Machine-learning estimates, not calculations

According to ML-predicted HSE06, a nearest-neighbor pair of interstitial F and substitutional Al on the Hf sublattice in polar orthorhombic HfO2 has a binding energy (positive if they attract) (Al_Hf(-1) + F_i(-1) → Al_Hf–F_i(-2)) of 0.2 eV.